Hf₂Ga₅SnPtAu₆ (space group R3̄m) by ML-r²SCAN => lowest plasmon excitation energy 13 eV
USnSe (space group I4/mmm) by ML-r²SCAN => lowest plasmon excitation energy 16 eV
La₂AuN (lanthanum gold nitride) (space group Cmcm) by ML-r²SCAN => lowest plasmon excitation energy 11 eV
Sr2Pd4Ge3Bi (space group P-4m2) by ML-r²SCAN => lowest plasmon excitation energy 13 eV
SnSc3Te4 (space group Cmmm) by ML-r²SCAN => lowest plasmon excitation energy 16 eV
Li5SnGe (space group R3m) by ML-r²SCAN => lowest plasmon excitation energy 10 eV
Zn-Zr-Au compound ZnZr₃Au₄ (space group I4/mmm) by ML-r²SCAN => lowest plasmon excitation energy 13 eV
Ca-Ag-Zn compound CaAgZn (space group Imm2) by ML-r²SCAN => lowest plasmon excitation energy 10 eV
Mn-Co-Pt compound Mn₂CoPt (space group Pmmn) by ML-r²SCAN => lowest plasmon excitation energy 15 eV
Ba₄Nb₄O₁₁ (barium niobium oxide) (space group P4/mmm) by ML-r²SCAN => lowest plasmon excitation energy 2 eV
La₂NaS (lanthanum sodium sulfide) (space group Cmcm) by ML-r²SCAN => lowest plasmon excitation energy 10 eV
Sc-Ag-Zn compound Sc₂Ag₅Zn (space group I4mm) by ML-r²SCAN => lowest plasmon excitation energy 10 eV
La5Sn3Ge2Pd3Pt2Au5 (space group P-3m1) by ML-r²SCAN => lowest plasmon excitation energy 12 eV
SrScS₂ (strontium scandium sulfide) (space group R3̄m) by ML-r2SCAN+rVV10 => lowest plasmon excitation energy 2 eV
Hf-Rh-Pd-Sn compound HfRhPdSn (space group F4̄3m) by ML-r²SCAN => lowest plasmon excitation energy 14 eV
Sr2CrP3 (space group Fmmm) by ML-r²SCAN => lowest plasmon excitation energy 14 eV
ZrFe₅Ge (zirconium iron germanide) (space group Cmcm) by ML-r²SCAN => lowest plasmon excitation energy 18 eV
Ti2IrSi2 (space group C2/m) by ML-r²SCAN => lowest plasmon excitation energy 20 eV
Co₃Te₄ (cobalt telluride) (space group R3̄m) by ML-r2SCAN+rVV10 => lowest plasmon excitation energy 19 eV
Ac₅As₄Te (space group C2/m) by ML-r2SCAN+rVV10 => lowest plasmon excitation energy 1 eV
CsSc4CuNi (space group P4/m) by ML-r²SCAN => lowest plasmon excitation energy 10 eV
Zr-Ag-Mg-Zn compound Zr₃Ag₂MgZn₃ (space group R3) by ML-r²SCAN => lowest plasmon excitation energy 13 eV
Sr-Au-In compound Sr₃Au₄In (space group Immm) by ML-r²SCAN => lowest plasmon excitation energy 9 eV
VCoPd2 (space group Fm-3m) by ML-r²SCAN => lowest plasmon excitation energy 9 eV
Sr₂V₂Hg₃Pt₁₀Rh (space group I4̄m2) by ML-r²SCAN => lowest plasmon excitation energy 14 eV
BaLaPd2Si2 (space group P4mm) by ML-r²SCAN => lowest plasmon excitation energy 12 eV
Cs-Al compound CsAl₂ (space group Immm) by ML-r²SCAN => lowest plasmon excitation energy 9 eV
Y5Ru4Pt (space group P4/mmm) by ML-r²SCAN => lowest plasmon excitation energy 11 eV
Y-Ir-Pt-Al compound Y₂Ir₃PtAl₄ (space group P4̄m2) by ML-r²SCAN => lowest plasmon excitation energy 17 eV
TaFe4Co2B5 (space group Cmm2) by ML-r²SCAN => lowest plasmon excitation energy 23 eV
La₂VAgN (lanthanum vanadium silver nitride) (space group P4/mmm) by ML-r²SCAN => lowest plasmon excitation energy 11 eV
Ca-Mg-Ag-Rh compound CaMgAgRh (space group F4̄3m) by ML-r²SCAN => lowest plasmon excitation energy 10 eV